| formula | theory | remark | conduction band offset of In0.1875Al0.8125As0.875P0.125 with respect to InAs0.875Sb0.125 [eV] |
|---|---|---|---|
| InAs0.875Sb0.125/In0.1875Al0.8125As0.875P0.125 heterostructure, strained to InP (001) | ML-HSE06 + SOC | this method failed a lab check | 0.88 |